Estimates for ideal, clean interfaces

Within ML-predicted r²SCAN+rVV10, tetragonal ZrS(001) on an orthorhombic Cu$_{2}$GeTe$_{3}$(121) substrate is found to have a work per unit area to separate the interface into two free surfaces of 0.7 J/m^2.
Within ML-predicted r²SCAN+rVV10, delafossite PtCoO$_{2}$(01-12) on a tetragonal AgInS$_{2}$(110) substrate (remark: this method failed a lab check: work of separation) is found to have a work per unit area to separate the interface into two free surfaces of 0.9 J/m^2.
Within ML-predicted r²SCAN+rVV10, the δ-MoN-type MoN(10−10)–Al(111) interface (remark: this method has passed no lab check, and failed one on pairs that react) is found to have a reversible work per unit area to separate the interface into two free surfaces of 2.2 J/m^2.
Au(111) on NaTaO3(120) (orthorhombic perovskite structure) was studied in ML-predicted r²SCAN+rVV10 (remark: this method failed a lab check: a work of adhesion's change between two substrates), where its reversible work per unit area to separate the interface into two free surfaces equals 0.5 J/m^2.
tetragonal AgLaOS(102) on a tetragonal InGaAs$_{2}$(100) [zincblende (110)] substrate was studied in ML-predicted r²SCAN+rVV10, where its work per unit area to separate the interface into two free surfaces equals 0.8 J/m^2.
Within ML-predicted r²SCAN+rVV10, rock-salt LaBi(100) on a cubic RuSi(100) substrate (remark: this method failed a lab check: work of separation) is found to have a work per unit area to separate the interface into two free surfaces of 2.2 J/m^2.
tetragonal SrGa$_{4}$(103) on a cubic RuAl(110) substrate was studied in ML-predicted r²SCAN+rVV10, where its work per unit area to separate the interface into two free surfaces equals 2.8 J/m^2.
cubic LaPb$_{3}$(100) on a trirutile MgTa$_{2}$O$_{6}$(101) substrate was studied in ML-predicted r²SCAN+rVV10 (remark: this method failed a lab check: work of separation), where its work per unit area to separate the interface into two free surfaces equals 1.1 J/m^2.
the C49-type HfSi$_{2}$(111)–Ce(001) interface was studied in ML-predicted r²SCAN+rVV10 (remark: this method has passed no lab check, and failed one on pairs that react), where its reversible work per unit area to separate the interface into two free surfaces equals 3 J/m^2.
Within ML-predicted r²SCAN+rVV10, orthorhombic TiSi(110) on a C49 ZrSi$_{2}$(010) substrate is found to have a work per unit area to separate the interface into two free surfaces of 2.9 J/m^2.
hexagonal NbAu$_{2}$(10-10) on a tetragonal LaCuOS(101) substrate was studied in ML-predicted r²SCAN+rVV10 (remark: this method failed a lab check: work of separation), where its work per unit area to separate the interface into two free surfaces equals 2.6 J/m^2.
Within ML-predicted r²SCAN+rVV10, CsCl-type NdCd(110) on a TaN(10-11) (P-62m) substrate is found to have a work per unit area to separate the interface into two free surfaces of 2.6 J/m^2.
cubic LaRu$_{2}$(111) on a cubic RbF(100) substrate was studied in ML-predicted r²SCAN+rVV10 (remark: this method failed a lab check: work of separation), where its work per unit area to separate the interface into two free surfaces equals 0.6 J/m^2.
Within ML-predicted r²SCAN+rVV10, rock-salt LaBi(100) on a fluorite ThO$_{2}$(111) substrate (remark: this method failed a lab check: work of separation) is found to have a work per unit area to separate the interface into two free surfaces of 0.8 J/m^2.
Within ML-predicted r²SCAN+rVV10, rhombohedral NaScO$_{2}$(10-14) on a TiO$_{2}$(100) (P4$_{2}$/mnm) substrate is found to have a work per unit area to separate the interface into two free surfaces of 0.4 J/m^2.
Within ML-predicted r²SCAN+rVV10, D03 Fe$_{3}$Si(110) on a tetragonal Sm$_{2}$O$_{2}$Te(103) substrate (remark: this method failed a lab check: work of separation) is found to have a work per unit area to separate the interface into two free surfaces of 1.6 J/m^2.
rock-salt InTe(100) on a tetragonal ZnGa$_{2}$Te$_{4}$(100) substrate was studied in ML-predicted r²SCAN+rVV10 (remark: this method failed a lab check: work of separation), where its work per unit area to separate the interface into two free surfaces equals 0.4 J/m^2.
Within ML-predicted r²SCAN+rVV10, Pnma TiSi(110) on P2/c MgWO4(110) (remark: this method failed a lab check: work of separation) is found to have a work per unit area to separate the interface into two free surfaces of 1.7 J/m^2.
the Nb-terminated aluminium diboride-type NbB$_{2}$(0001)–Al$_{3}$Sc(111) interface was studied in ML-predicted r²SCAN+rVV10 (remark: this method has passed no lab check, and failed one on pairs that react), where its reversible work per unit area to separate the interface into two free surfaces equals 4 J/m^2.
Within ML-predicted r²SCAN+rVV10, rock-salt InTe(100) on a fcc Pt(100) substrate is found to have a work per unit area to separate the interface into two free surfaces of 2.4 J/m^2.
monoclinic In$_{2}$Ge$_{2}$O$_{7}$(010) on a rhombohedral AgInO$_{2}$(01-12) substrate was studied in ML-predicted r²SCAN+rVV10, where its work per unit area to separate the interface into two free surfaces equals 1.4 J/m^2.
Within ML-predicted r²SCAN+rVV10, cubic CoSi(110) on a cubic YH$_{2}$(110) substrate is found to have a work per unit area to separate the interface into two free surfaces of 1.9 J/m^2.
the Ta-terminated aluminium diboride-type TaB$_{2}$(0001)–CoAl(110) interface was studied in ML-predicted r²SCAN+rVV10 (remark: this method has passed no lab check, and failed one on pairs that react), where its reversible work per unit area to separate the interface into two free surfaces equals 4.9 J/m^2.
Within ML-predicted r²SCAN+rVV10, orthorhombic Pd$_{2}$B(010) on a NiAs-type RhTe(10-10) substrate is found to have a work per unit area to separate the interface into two free surfaces of 1.5 J/m^2.